Rough figures, taken from calculations and perturbed at random.

Approximate r2SCAN (Ansatz, on VASP's structure) | substitutional Ga on Si site 1 (3 Ti, 2 Ge and 1 Si neighbors) in plane 1 of the amorphous Ti₀.₆₂(Si,Ge)0.38/Si₀.₅Ge₀.₅ interface (sample 3) | E_seg relative to the bulk | about -0.4 eV
The approximate r2SCAN+rVV10 with HSE06 band edges result for the valence band offset Ev(Sb₂Te₃) − Ev(GeS) of GeS(100) with a Sb₂Te₃(0001) overlayer is 0.3 eV.
System: the PtBi/3C-SiC(100) metal-semiconductor junction (remark: this method failed its lab check); functional: approximate r2SCAN with HSE06 band edges; p-type SBH: 1.16 eV.
In approximate hybrid DFT (HSE06), the triple donor level (3+/2+) below Ec associated with a Fe substitutional on Ga complexed with a missing N atom (Fe_Ga–V_N) in alpha-gallium mononitride is about 3.09 eV.
Approximate HSE06 + SOC | Ge/Zn0.8125Mg0.1875S0.875Te0.125 on GaAs(110) (remark: this method failed a lab check: barrier for electrons) | conduction band offset Ec(Zn₀.₈₁₂₅Mg₀.₁₈₇₅S₀.₈₇₅Te₀.₁₂₅) − Ec(Ge) | about -0.06 eV
Using approximate r2SCAN+rVV10, we find that the work per unit area to separate the interface into two free surfaces for a DyH₂(111)/RbLaO₂(0001) junction (remark: this method failed a lab check: work of separation) is 0.10 J m-2.
If you need the metastable acceptor level (0/-) above Ev for a Ge substitutional on La (Ge_La) in A-lanthanum sesquioxide, approximate DFT (r2SCAN) gives about 2.37 eV.
We consider the Si₀.₅Ge₀.₅/Si(110) heterojunction with Sn on an interfacial Ge or Si site (1.19 × 10¹⁴ atoms per square centimeter) (remark: the alloy is an ordered stand-in), for which the approximate hybrid DFT (HSE06) E(Si site, 3rd atomic layer of Si) − E(main interface site) is -0.05 eV.
